Approximate values from a learned model for materials that may not exist.

Compound  Symmetry  Theory  Remark  Result
Ba24Bi15VO64  R3m  ML-HSE06 hybrid DFT  -  predicted energy band gap 2.81 eV
monoclinic SrFeF5  No. 14  ML-r²SCAN+U  without LO-TO splitting  top zone-centre optical mode 584 cm⁻¹